Machine-learning estimates, not calculations

compound  symmetry  system  theory  remark  result
In0.5Ga0.5As, with In and Ga in alternate (001) planes (the real alloy is mostly random)  -  In monovacancy with a single Sb atom replacing Ga as its nearest neighbour  ML-predicted HSE06  -  binding energy associated with Sb_Ga(+2) + v_In(-2) + e⁻ → Sb_Ga–v_In(-1) 1.42 eV
Al2O3  C2/m  Cr_i(+1), θ-phase  surrogate r2SCAN  -  migration barrier 0.41 eV
bixbyite Y2O3  -  As in place of one O atom paired with an In_Y substitution  ML-HSE06  shallow levels aren't counted  E(0/-1) − E_VBM 2.77 eV
zinc-blende ZnS  F-43m  Cl_S-F_S complex  estimated HSE06  -  binding energy evaluated at mid-gap -0.2 eV